Values estimated by a neural network (not first-principles results).

- In0.75Ga0.25As0.8125Sb0.1875–In0.3125Ga0.6875As0.3125Sb0.6875 heterointerface on a (001) InP substrate: ML-HSE06 + SOC (remark: this method failed a lab check) band offset CBM(In0.3125Ga0.6875As0.3125Sb0.6875) − CBM(In0.75Ga0.25As0.8125Sb0.1875) 0.5 eV
- In0.25Al0.5625Ga0.1875As/Si0.03125Ge0.96875 on GaAs(001): ML-HSE06 + SOC (remark: this method failed a lab check) band offset CBM(Si0.03125Ge0.96875) − CBM(In0.25Al0.5625Ga0.1875As) -0.2 eV
- Ga0.375Al0.625N–Zn0.875Mg0.125O heterointerface on a (0001) ZnO substrate: ML-HSE06 + SOC (remark: this method failed a lab check) band offset CBM(Mg0.125Zn0.875O) − CBM(Al0.625Ga0.375N) -0.9 eV
- Ge–Ga0.3125Al0.6875As heterointerface on a (001) Si0.5Ge0.5 substrate: ML-HSE06 + SOC (remark: this method failed a lab check) band offset CBM(Al0.6875Ga0.3125As) − CBM(Ge) 0.0 eV